Estimated by a model fitted to DFT

- wurtzite GaN (P63mc), complex of C at a Ga site and Sb at a Ga site: ML-predicted HSE06 binding energy (positive if they attract) (C_Ga(+1) + Sb_Ga(+2) → C_Ga–Sb_Ga(+3)) -0.37 eV